Task: estimate the ML-r2SCAN+rVV10 result for ordered Hg0.5Cd0.5S (space group Pmn21, no. 31).
Answer: mean electron effective mass 0.093 m_e

Q: What does ML-r2SCAN+U give for Ba2TiVO6 (space group C2/m)?
A: The mean electron effective mass is 1.43 m_e.

Task: estimate the ML-r2SCAN+rVV10 result for TmGdS3 (space group P-1, no. 2).
Answer: mean electron effective mass 0.84 m_e

Q: What does ML-DFT-r2SCAN give for La3RhS6 (space group R-3)?
A: The mean electron effective mass is 2.39 m_e.

Task: estimate the ML-r2SCAN+U result for MnVTi3P6O24 (space group P1, no. 1).
Answer: mean electron effective mass 23.1 m_e

Task: estimate the ML-DFT-r2SCAN result for RbLiB2H8 (space group Cmc21, no. 36).
Answer: mean electron effective mass 0.84 m_e

Q: What does ML-r2SCAN+rVV10 give for CsRb(SH)2 (space group Pm)?
A: The mean electron effective mass is 0.43 m_e.

Task: estimate the ML-r2SCAN+rVV10 result for Ni16H14Br2Mo2N6O5 (space group P-1).
Answer: mean electron effective mass 4.3 m_e

Task: estimate the ML-DFT-r2SCAN result for Ba11HfZr7Ga6O36 (space group R-3m).
Answer: mean electron effective mass 1.43 m_e

Q: What does ML-r2SCAN+rVV10 give for Rb3Ca2V3Ag2S12 (space group Cm)?
A: The mean electron effective mass is 4.6 m_e.

Q: What does ML-r2SCAN+rVV10 give for Tl4ZrMg2I2Br4Cl4 (space group P-1, no. 2)?
A: The mean electron effective mass is 2.38 m_e.

Task: estimate the ML-HSE06 with spin-orbit coupling where it matters, over all directions result for C10H20O2 (space group R-3, no. 148).
Answer: mean electron effective mass 1.45 m_e

Q: What does ML-r2SCAN+rVV10 give for MgBe4Se2S3 (space group Cmc21)?
A: The mean electron effective mass is 0.47 m_e.

Task: estimate the ML-r2SCAN+rVV10 result for PaBa2LiS5 (space group Cmc21, no. 36).
Answer: mean electron effective mass 10.4 m_e

Q: What does ML-r2SCAN+U give for MnSiF6 (space group P-6)?
A: The mean electron effective mass is 0.60 m_e.

Q: What does ML-r2SCAN+rVV10 give for ZnFrBrCl2 (space group P4/mmm, no. 123)?
A: The mean electron effective mass is 0.256 m_e.

Task: estimate the ML-r2SCAN+rVV10 result for Cd2SrRb3Cl9 (space group P-3m1, no. 164).
Answer: mean electron effective mass 0.40 m_e

Task: estimate the ML-r2SCAN+rVV10 result for RuMo2S4 (space group P-1).
Answer: mean electron effective mass 0.93 m_e

Task: estimate the ML-r2SCAN+U result for CoRa2SiO6 (space group P21/c, no. 14).
Answer: mean electron effective mass 18.7 m_e

Task: estimate the ML-DFT-r2SCAN result for BaNb2O3(AsO4)2 (space group R-3m).
Answer: mean electron effective mass 0.87 m_e

Q: What does ML-DFT-r2SCAN give for ErSO5H (space group P21/c, no. 14)?
A: The mean electron effective mass is 1.75 m_e.

Task: estimate the ML-DFT-r2SCAN result for SnSc2S4 (space group Cmcm, no. 63).
Answer: mean electron effective mass 0.75 m_e

Q: What does ML-r2SCAN+rVV10 give for RuMo3Se4S4 (space group P-6m2)?
A: The mean electron effective mass is 0.82 m_e.

Q: What does ML-r2SCAN+rVV10 give for SnLi2TeS2 (space group Imm2, no. 44)?
A: The mean electron effective mass is 0.43 m_e.

Task: estimate the ML-r2SCAN+rVV10 result for RaAl2Cl8 (space group P2/c).
Answer: mean electron effective mass 0.44 m_e

Task: estimate the ML-DFT-r2SCAN result for CsGaSe2O8 (space group C2/m, no. 12).
Answer: mean electron effective mass 0.56 m_e

Q: What does ML-DFT-r2SCAN give for MnThAsN (space group P4/nmm, no. 129)?
A: The mean electron effective mass is 1.14 m_e.

Q: What does ML-DFT-r2SCAN give for GeRuSe (space group Pmn21, no. 31)?
A: The mean electron effective mass is 0.88 m_e.

Task: estimate the ML-r2SCAN+U+rVV10 result for TaU3Rb2O12 (space group P-1, no. 2).
Answer: mean electron effective mass 27.0 m_e

Q: What does ML-DFT-r2SCAN give for SnCd2As4 (space group Pnma, no. 62)?
A: The mean electron effective mass is 0.168 m_e.

Q: What does ML-r2SCAN+U give for NaAgMn2F6 (space group R3)?
A: The mean electron effective mass is 0.54 m_e.

Task: estimate the ML-r2SCAN+rVV10 result for CdLi6I8 (space group Fm-3m, no. 225).
Answer: mean electron effective mass 0.47 m_e